Estimates for ideal, clean interfaces

Pnma Ni2Si(100)/Pnma Sr3SiO(010)
functional: estimated r2SCAN+rVV10
remark: this method failed a lab check: work of separation
work of separation: 1.79 J/m2

P21212 Pd7Se4(010)/P-6m2 ZrTe(10-11)
functional: estimated r2SCAN+rVV10
work of separation: 2.93 J/m2

Pm-3m ThRh3(100) on Fd-3m YIr2(100)
functional: estimated r2SCAN+rVV10
work of separation: 4.41 J/m2

Pnma ZrGe(110)/I-42d CuInS2(110)
functional: estimated r2SCAN+rVV10
remark: this method failed a lab check: work of separation
work of separation: 1.55 J/m2

P63/mmc Ru(10-11)/Pmc21 AlGaN2(010) [wurtzite (10-10)]
functional: estimated r2SCAN+rVV10
remark: this method failed a lab check: work of separation
work of separation: 2.96 J/m2

Fm-3m LiF(100)/I-42m Ag2ZnSnS4(001)
functional: estimated r2SCAN+rVV10
work of separation: 0.31 J/m2

Pm-3m TmAu(110)/Pnma LaYO3(001)
functional: estimated r2SCAN+rVV10
remark: this method failed a lab check: work of separation
work of separation: 1.94 J/m2

Pm-3m Pd3Sn(100)/Fm-3m Fe3Si(111)
functional: estimated r2SCAN+rVV10
work of separation: 3.68 J/m2

P42/mnm MoO2(001) on Pnnm CuSe2(010)
functional: estimated r2SCAN+rVV10
work of separation: 1.01 J/m2

Fm-3m Mg2Ge(110)/Immm CsS(011)
functional: estimated r2SCAN+rVV10
work of separation: 0.37 J/m2

P42/nmc HfO2(001)/P-43m Cu3NbSe4(100)
functional: estimated r2SCAN+rVV10
work of separation: 0.64 J/m2

I4/m Ti5Se4(100)/Pm-3m SrTiO3(110)
functional: estimated r2SCAN+rVV10
remark: this method failed a lab check: work of separation
work of separation: 0.65 J/m2

P-6m2 MoC(10-11)/Fm-3m Cu(100)
functional: estimated r2SCAN+rVV10
work of separation: 3.15 J/m2

Fm-3m Al(111) on P-3m1 Sm2O2Se(01-11)
functional: estimated r2SCAN+rVV10
remark: this method failed a lab check: work of separation
work of separation: 1.01 J/m2

P63/mmc V2AlC(0001)/Fm-3m LiCl(100)
functional: estimated r2SCAN+rVV10
remark: this method failed a lab check: work of separation
work of separation: 0.57 J/m2

Fd-3m YPt2(111)/C2/m Pt3Si(110)
functional: estimated r2SCAN+rVV10
work of separation: 4.19 J/m2